Estimates for ideal, clean interfaces

Compound; Method; W_sep [J/m2]
I4/mcm Ta2B(001) on I41/amd Sn(110); estimated r2SCAN+rVV10; 2.8